Properties predicted by machine learning for materials that may not exist (not first-principles results):

When In0.375Al0.4375Ga0.1875Sb/In0.125Al0.875As0.125P0.0625Sb0.8125 on GaSb(001) is calculated with ML-HSE06 with spin–orbit coupling (remark: this method failed a lab check), the ΔEc (second layer relative to the first layer) is 0.07 eV.

We ran ML-HSE06 with spin–orbit coupling on the Al0.75Ga0.25As/In0.125Al0.75Ga0.125P0.8125Sb0.1875 heterojunction, pseudomorphic on In0.1875Al0.8125P(110) (remark: this method failed a lab check) and found that its ΔEc (second layer relative to the first layer) is -0.16 eV.